Estimates for ideal, clean interfaces

Q: What does ML-estimated r²SCAN+rVV10 give for HfSi (110) with a CuSe2 (010) overlayer?
A: The work of separation is 2.3 J/m².

Task: estimate the ML-estimated r²SCAN+rVV10 result for I4/mmm WSi2(110) on P63/mmc AuSn(0001).
Answer: work of separation 2.8 J/m²

Q: What does ML-estimated r²SCAN+rVV10 give for V2C (110) with a Mo5Ge3 (110) overlayer?
A: The work of separation is 5 J/m².

Q: What does ML-estimated r²SCAN+rVV10 give for PbO (100) with a Hf3Al3C5 (0001) overlayer (remark: this method failed a lab check: work of separation)?
A: The work of separation is 0.8 J/m².

Q: What does ML-estimated r²SCAN+rVV10 give for I-4 Ni3P(110) on P-3m1 CaZn2As2(0001) (remark: this method failed a lab check: work of separation)?
A: The work of separation is 1.5 J/m².

Q: What does ML-estimated r²SCAN+rVV10 give for MoB2 (10-14) with a PaIr3 (110) overlayer?
A: The work of separation is 4.1 J/m².

Task: estimate the ML-estimated r²SCAN+rVV10 result for ZrTe (11-20) with a Rh2P (111) overlayer.
Answer: work of separation 2.3 J/m²

Q: What does ML-estimated r²SCAN+rVV10 give for a Re (0001)/polar orthorhombic hafnia-type HfO2 (210) stack (remark: this method failed a lab check: a work of adhesion's change between two substrates)?
A: The work of separation is 1.8 J/m².

Q: What does ML-estimated r²SCAN+rVV10 give for ScAuSn (100) with a ScN (100) overlayer?
A: The work of separation is 1 J/m².

Q: What does ML-estimated r²SCAN+rVV10 give for TaN (10-10) (P-62m) with a ThTe (110) overlayer?
A: The work of separation is 3.7 J/m².

Q: What does ML-estimated r²SCAN+rVV10 give for P63/mmc CuS(0001) on I4/mmm HfH2(112)?
A: The work of separation is 2.6 J/m².

Task: estimate the ML-estimated r²SCAN+rVV10 result for BeAl2O4 (100) with a ZnV2O6 (001) overlayer.
Answer: work of separation 2.3 J/m²